Surrogate-model predictions

rutile SnO2, nearest-neighbour pair of one Zn atom in place of a host Sn atom and an interstitial F atom by estimated HSE06 (remark: shallow levels aren't counted) → 0/-1 thermodynamic level (from VBM) 0.92 eV